Neither calculated nor measured, every value below is a machine-learned model's estimate of what the named method would find. Some random noise has been added.

Turning to Ta2Si(112) covered first with 5.0 P atoms per square nanometre and then with Ba(110) (remark: this method has passed no lab check, and failed one on pairs that react), the estimated r²SCAN+rVV10 work of separation (relaxed, with the impurity staying on whichever surface gives the lower energy) amounts to 1.8 J m-2.
[estimated r²SCAN] The impurity-modified work of separation for La(001) on YF3(010) with 4.8e14 O atoms per square centimetre where the two meet (remark: not checked against measurements) is 1.0 J m-2.
Checked the estimated r²SCAN interfacial work of separation (both surfaces relaxed, impurity retained by the one that binds it more strongly) for a film of Ag(001) on Ti2N(101) with F at 2.3 atoms per nm² at the interface (remark: not checked against measurements) and got 1.24 J m-2.
This section concerns the NiAl(110)/Al-terminated Ti2AlC(0001) interface with a sheet density of 1.2e15 N atoms per cm² (remark: this method has passed no lab check, and failed one on pairs that react), whose relaxed work of adhesion in estimated r²SCAN+rVV10 is 1.9 J m-2.
With the estimated r²SCAN+rVV10 functional, the work of adhesion (energy per area to part the interface into relaxed surfaces, leaving the impurity where the energy is lower) for a film of Ni(111) on SnO2(100) with a sheet density of 1.3e15 Mg atoms per cm² at the interface (remark: this method failed a lab check: a work of adhesion's change between two substrates) works out to 2.6 J m-2.
With exchange and correlation described by estimated r²SCAN, the relaxed separation work for WO3(001) coated with CuAu(101), with 0.44 ML of S at the boundary (remark: not checked against measurements) is 0.0 J m-2.
The work of separation that estimated r²SCAN+rVV10 assigns to an overlayer of Ni(001) on MgGa2O4(001) with Cl at a coverage of 1/4 ML at the buried interface (remark: this method failed a lab check: a work of adhesion's change between two substrates) is 0.3 J m-2.
